Estimated by a model fitted to DFT

ML-r2SCAN+rVV10 run on cubic Ti₂C (100)/orthorhombic Cu₂SnTe₃ (010) interface finished: separation work = 2.13 J/m^2
ML-r2SCAN+rVV10 run on Fd-3m Lu2Ti2O7(100) on R-3m BaSiF6(10-10) finished: separation work = 0.65 J/m^2
ML-r2SCAN+rVV10 run on hexagonal Ru (101̄0)/CrB-type TaB (001) interface finished: separation work = 6.44 J/m^2
ML-r2SCAN+rVV10 run on cubic TiRu (100)/fcc Co (111) interface finished: separation work = 4.63 J/m^2
ML-r2SCAN+rVV10 run on cubic Li₂S (110)/cubic CaO (100) interface finished: separation work = 0.5 J/m^2
ML-r2SCAN+rVV10 run on orthorhombic IrGe (001)/fcc Al (110) interface finished: separation work = 2.68 J/m^2
ML-r2SCAN+rVV10 run on cubic YPt₃ (110)/rhombohedral CuGaO₂ (011̄2) interface (remark: this method failed a lab check: work of separation) finished: separation work = 1.73 J/m^2
ML-r2SCAN+rVV10 run on cubic ThN (111)/tetragonal ZrO₂ (101) interface (remark: this method failed a lab check: work of separation) finished: separation work = 2.39 J/m^2
ML-r2SCAN+rVV10 run on Ta(110) on NaF(110) (rock salt structure) (remark: this method failed a lab check: a work of adhesion's change between two substrates) finished: ideal work of separation (W_sep) = 1.02 J/m^2
ML-r2SCAN+rVV10 run on cubic ZrB₁₂ (110)/hexagonal SrPd₅ (101̄0) interface finished: separation work = 3.67 J/m^2
ML-r2SCAN+rVV10 run on orthorhombic YGe (111)/tetragonal SrCu₂O₂ (100) interface (remark: this method failed a lab check: work of separation) finished: separation work = 1.39 J/m^2
ML-r2SCAN+rVV10 run on cubic LaSn₃ (111)/cubic Ca (111) interface finished: separation work = 1.6 J/m^2